ordered Ba<sub>0.25</sub>Ca<sub>1.75</sub>MgAsP (Cmc2<sub>1</sub>, orthorhombic) by ML-r2SCAN+rVV10 and r2SCAN -> mean LO phonon frequency ω<sub>LO</sub> 30.7 meV
Ga<sub>3</sub>NTe<sub>3</sub> (Amm2, orthorhombic) by ML-r2SCAN+rVV10 and r2SCAN -> mean LO phonon frequency ω<sub>LO</sub> 32.1 meV
K3VO2(SeO4)2 (P21) by ML-DFT-r2SCAN -> mean LO phonon frequency ω<sub>LO</sub> 33.2 meV
GaFe<sub>3</sub>Hg<sub>2</sub>O<sub>8</sub> (R3, rhombohedral) by ML-DFT-r2SCAN -> mean LO phonon frequency ω<sub>LO</sub> 55.8 meV
ordered AgCd<sub>0.5</sub>Zn<sub>1.5</sub>AlO<sub>4</sub> (R-3, rhombohedral) by ML-DFT-r2SCAN -> mean LO phonon frequency ω<sub>LO</sub> 53.2 meV
Ba<sub>5</sub>In<sub>2</sub>Se<sub>8</sub> (Fmm2, orthorhombic) by ML-r2SCAN+rVV10 and r2SCAN -> mean LO phonon frequency ω<sub>LO</sub> 18.1 meV
PbSnO<sub>3</sub> (P4mm, tetragonal) by ML-DFT-r2SCAN -> mean LO phonon frequency ω<sub>LO</sub> 45.9 meV
Rb2O2 (Immm) by ML-r2SCAN+rVV10 and r2SCAN -> mean LO phonon frequency ω<sub>LO</sub> 35.2 meV
Cs<sub>4</sub>Sr<sub>6</sub>CoO<sub>9</sub> (C2/m, monoclinic) by ML-DFT-r2SCAN -> mean LO phonon frequency ω<sub>LO</sub> 42.6 meV
MgS<sub>2</sub> (Fmmm, orthorhombic) by ML-DFT-r2SCAN -> mean LO phonon frequency ω<sub>LO</sub> 43.6 meV
Na<sub>2</sub>CdSn<sub>2</sub>S<sub>6</sub> (Cc, monoclinic) by ML-DFT-r2SCAN -> mean LO phonon frequency ω<sub>LO</sub> 27.1 meV
CsPrSiSe<sub>4</sub> (P2<sub>1</sub>, monoclinic) by ML-r2SCAN+rVV10 and r2SCAN -> mean LO phonon frequency ω<sub>LO</sub> 18.6 meV
Ba2CaF6 (P-1) by ML-DFT-r2SCAN -> mean LO phonon frequency ω<sub>LO</sub> 43.7 meV
ordered Mg<sub>0.25</sub>Zn<sub>0.25</sub>Cd<sub>0.5</sub>Se (P2<sub>1</sub>2<sub>1</sub>2, orthorhombic) by ML-r2SCAN+rVV10 and r2SCAN -> mean LO phonon frequency ω<sub>LO</sub> 27.8 meV
SrGaH<sub>5</sub> (P2<sub>1</sub>, monoclinic) by ML-DFT-r2SCAN -> mean LO phonon frequency ω<sub>LO</sub> 68.0 meV
BaPb<sub>3</sub>Se<sub>4</sub> (Pm, monoclinic) by ML-r2SCAN+rVV10 and r2SCAN -> mean LO phonon frequency ω<sub>LO</sub> 17.4 meV